amorphous Hf30.1Al6.6La1.9O38.7N22.7; ML-r2SCAN+rVV10 (remark: a learned potential made the glass); Young's modulus: 157 GPa
amorphous P33Ge12Te55; ML-r2SCAN+rVV10 (remark: a learned potential made the glass); Young's modulus: 22 GPa
amorphous Si32.3W2.1O55.1N10.5; ML-r2SCAN+rVV10 (remark: a learned potential made the glass); Young's modulus: 88 GPa
amorphous Te-Nb-Ti-O (cation ratio Te:Nb:Ti = 71:20:9); ML-r2SCAN+rVV10 (remark: a learned potential made the glass); Young's modulus: 54 GPa
amorphous As4Sb3S3; ML-r2SCAN+rVV10 (remark: a learned potential made the glass); Young's modulus: 25 GPa
amorphous Fe78Ge14Al8 oxide; ML-r2SCAN+rVV10 (remark: a learned potential made the glass); Young's modulus: 98 GPa
amorphous Si0.308C0.692:H (35 at.% H, 1.795 g/cm3); ML-r2SCAN+rVV10 (remark: a learned potential made the glass); Young's modulus: 91 GPa
amorphous B-doped HfO2 (23 cation % B); ML-r2SCAN+rVV10 (remark: a learned potential made the glass); Young's modulus: 133 GPa
amorphous germanium-antimony-selenium (11 at.% Ge, 38 at.% Sb and 51 at.% Se); ML-r2SCAN+rVV10 (remark: a learned potential made the glass); Young's modulus: 21 GPa
amorphous Si66Ag34 oxide; ML-r2SCAN+rVV10 (remark: a learned potential made the glass); Young's modulus: 62 GPa
amorphous W-doped HfO2 (21 cation % W); ML-r2SCAN+rVV10 (remark: a learned potential made the glass); Young's modulus: 109 GPa
amorphous Ga51In27Zn22 oxide; ML-r2SCAN+rVV10 (remark: a learned potential made the glass); Young's modulus: 106 GPa